# A fitted model's guesses for known or invented materials

[ML-r²SCAN+rVV10 with HSE06 band edges] ZrGe(110) [Pnma]/ZnAs(010) [Pbca] Schottky contact (remark: this method failed a lab check): electron barrier = 0.72 eV
[ML-r²SCAN+rVV10 with HSE06 band edges] Tl(10-10) [P6₃/mmc]/TaRuSb(100) [F-43m] Schottky contact (remark: this method failed a lab check): electron barrier = 0.44 eV
[ML-r²SCAN+rVV10 with HSE06 band edges] Nb₂Se₃(10-1) [P2₁/m]/Bi₂MgO₆(100) [P4₂/mnm] Schottky contact (remark: this method failed a lab check): electron barrier = -0.75 eV
[ML-r²SCAN+rVV10 with HSE06 band edges] TaN(10-10) [P-6m2]/YAlO₃(001) [Pnma] Schottky contact (remark: this method failed a lab check): electron barrier = 3.82 eV
[ML-r²SCAN+rVV10 with HSE06 band edges] Cu(111) [Fm-3m]/NaF(100) [Fm-3m] Schottky contact (remark: this method failed a lab check): electron barrier = 4.02 eV
[ML-r²SCAN+rVV10 with HSE06 band edges] Pmmn Cu3Sn(001) on C2/m Al2O3(100) (remark: this method failed a lab check): electron barrier = 2.78 eV
[ML-r²SCAN+rVV10 with HSE06 band edges] Ti₅Te₄(110) [I4/m]/In₂Ge₂O₇(110) [C2/m] Schottky contact (remark: this method failed a lab check): electron barrier = -0.09 eV
[ML-r²SCAN+rVV10 with HSE06 band edges] P21/m TaSe3(10-2) on P2/c ScTaO4(110) (remark: this method failed a lab check): electron barrier = 3.05 eV
[ML-r²SCAN+rVV10 with HSE06 band edges] Ni₃Sn₄(100) [C2/m]/AlInP₂(100) [P-4m2] [zincblende (110)] Schottky contact (remark: this method failed a lab check): electron barrier = 1.18 eV
[ML-r²SCAN+rVV10 with HSE06 band edges] Al(111) [Fm-3m]/SrZrO₃(100) [Pm-3m] Schottky contact, coincidence cell 4 (remark: this method failed a lab check): electron barrier = 1.09 eV
[ML-r²SCAN+rVV10 with HSE06 band edges] Fe(110) [Im-3m]/PbS(111) [Fm-3m] Schottky contact (remark: this method failed a lab check): electron barrier = -0.13 eV
[ML-r²SCAN+rVV10 with HSE06 band edges] TiAl₃(112) [I4/mmm]/CaI₂(0001) [P-3m1] Schottky contact (remark: this method failed a lab check): electron barrier = 1.21 eV
[ML-r²SCAN+rVV10 with HSE06 band edges] P4/nmm ZrS(001) on Fm-3m SrS(110) (remark: this method failed a lab check): electron barrier = 0.92 eV
[ML-r²SCAN+rVV10 with HSE06 band edges] CoSn₂(101) [I4/mcm]/ScTaO₄(11-1) [P2/c] Schottky contact (remark: this method failed a lab check): electron barrier = 1.70 eV
[ML-r²SCAN+rVV10 with HSE06 band edges] PtTe₂(0001) [P-3m1]/Hf₂N₂S(0001) [P-3m1] Schottky contact (remark: this method failed a lab check): electron barrier = 0.39 eV
[ML-r²SCAN+rVV10 with HSE06 band edges] Sc₅Si₃(10-10) [P6₃/mcm]/MgO(100) [Fm-3m] Schottky contact (remark: this method failed a lab check): electron barrier = 2.10 eV